crystal & symmetry & system & functional & result \\
\hline
tetragonal HfIn$_2$Si$_2$ (0 0 1) surface & I4/mmm & - & an ML model of the study of adsorption in HSE06+D4 (starting from r2SCAN's structures) & adsorption energy of H by HSE06+D4 0.09 eV \\
Ti2SeO & P63/mmc & (10-12) surface & ML-DFT-r2SCAN & adsorption energy of O by r2SCAN -2.66 eV \\
monoclinic Ag$_2$HgGeTe$_2$S$_2$ (1 0 0) surface & C2 & - & an ML model of the study of adsorption in HSE06+D4 (starting from r2SCAN+rVV10's structures) & adsorption energy of CO by HSE06+D4 -0.24 eV \\
FrAuSe & C2/m & (11-1) surface & an ML model of the study of adsorption in HSE06+D4 (starting from r2SCAN's structures) & adsorption energy of C by HSE06+D4 4.80 eV \\
tetragonal Hf$_2$ZnAgSnGe (1 1 0) surface & I4/mmm & - & ML-RPBE & adsorption energy of CO by RPBE -1.38 eV \\
AgCu5 & Cm & (20-1) surface & ML-DFT-r2SCAN & adsorption energy of OOH by r2SCAN 3.33 eV \\
Sr3RhZn3 & C2/m & (20-1) surface & ML-DFT-r2SCAN & adsorption energy of O by r2SCAN -1.95 eV \\
cubic Cu$_2$MnSi (1 1 0) surface & Fm$\bar{3}$m & - & an ML model of the study of adsorption in HSE06 (starting from r2SCAN's structures) & adsorption energy of F by HSE06 -0.68 eV \\
trigonal MgCu$_8$In$_3$ (10$\bar{1}$0) surface & P3m1 & - & ML-RPBE & adsorption energy of N by RPBE 0.97 eV \\
orthorhombic SrLa$_2$Ga$_4$ (1 0 5) surface & Immm & - & ML-RPBE & adsorption energy of N by RPBE -1.01 eV \\
monoclinic Li$_4$Ta$_2$Sn$_3$Ru$_3$N$_3$ (0 0 1) surface & C2/c & - & an ML model of the study of adsorption in HSE06+D4 (starting from r2SCAN's structures) & adsorption energy of CO by HSE06+D4 -0.95 eV \\
tetragonal SmNbP (1 0 0) surface & P4/nmm & - & an ML model of the study of adsorption in HSE06+D4 (starting from r2SCAN+rVV10's structures) & adsorption energy of S by HSE06+D4 -3.80 eV \\
alpha-MnO$_2$ (1 1 0) surface & - & - & ML-RPBE & adsorption energy of H by RPBE -1.28 eV \\
tetragonal KPt$_4$Ga$_4$ (1 0 3) surface & I422 & - & an ML model of the study of adsorption in HSE06+D4 (starting from r2SCAN's structures) & adsorption energy of H by HSE06+D4 -0.47 eV \\
AcY7O12 & Cccm & (011) surface & ML-RPBE & adsorption energy of H by RPBE 0.45 eV \\
monoclinic Pd$_3$Bi$_2$Se$_2$ (0 0 1) surface & C2/m & - & an ML model of the study of adsorption in HSE06+D4 (starting from r2SCAN's structures) & adsorption energy of S by HSE06+D4 0.15 eV \\
orthorhombic GdGeO$_3$ (0 1 0) surface & Pnma & - & ML-RPBE & adsorption energy of Cl by RPBE -0.79 eV \\
trigonal Pb$_2$SnZn$_2$ (0001) surface & P$\bar{3}$m1 & - & an ML model of the study of adsorption in HSE06+D4 (starting from r2SCAN's structures) & adsorption energy of CO by HSE06+D4 -0.22 eV \\
ZnMn4S8 & P63mc & (0001) surface & an ML model of the study of adsorption in HSE06+D4 (starting from r2SCAN+rVV10's structures) & adsorption energy of CO by HSE06+D4 -0.59 eV \\
Ni5GaTe2 & P21/m & (100) surface & an ML model of the study of adsorption in HSE06 (starting from r2SCAN's structures) & adsorption energy of H by HSE06 -0.21 eV \\
SrNiIn4 & Cmcm & (110) surface & ML-RPBE & adsorption energy of H by RPBE -0.15 eV \\
Zr3SiN2 & P63/mmc & (10-10) surface & ML-RPBE & adsorption energy of OH by RPBE -1.50 eV \\
orthorhombic Sc$_2$Ir$_4$Ru$_3$ (0 1 0) surface & Cmce & - & ML-DFT-r2SCAN & adsorption energy of OOH by r2SCAN 1.96 eV \\
orthorhombic Mg$_4$In$_2$Bi (1 3 0) surface & Cmcm & - & an ML model of the study of adsorption in HSE06 (starting from r2SCAN's structures) & adsorption energy of H by HSE06 -0.14 eV \\